Properties predicted by machine learning for possibly hypothetical materials (not calculations):

| formula | space group | case | functional | ionization energy [eV] |
|---|---|---|---|---|
| LiSrCrF6 | P312 | (11-20) surface, from the bulk band edges | ML-HSE06 | 8.53 |